Machine-learning estimates, not calculations

Compound	Theory	Remark	Ideal work of separation (W<sub>sep</sub>) [J/m^2]
hexagonal Nb<sub>3</sub>S<sub>4</sub> (10-10)/orthorhombic perovskite BaTiO<sub>3</sub> (010)	ML-r²SCAN+rVV10	this method failed a lab check: work of separation	1.36
tetragonal K<sub>2</sub>PdCl<sub>4</sub> (100)/cotunnite-type BaH<sub>2</sub> (001)	ML-r²SCAN+rVV10	-	0.5
hexagonal MnBi (10-10)/cubic BaNbO<sub>3</sub> (110)	ML-r²SCAN+rVV10	-	1.05
I4/mmm NbGa3(101) on P63/mmc TiSe(10-10)	ML-r²SCAN+rVV10	-	1.58